Machine-learning estimates, not calculations

compound, functional, remark, work per unit area to separate the interface into two free surfaces [J m-2]
ZnTe (110) covered by GdAlO3 (100), ML-predicted r²SCAN+rVV10, -, 0.4
KF (100) covered by LaPb3 (100), ML-predicted r²SCAN+rVV10, this method failed a lab check: work of separation, 0.4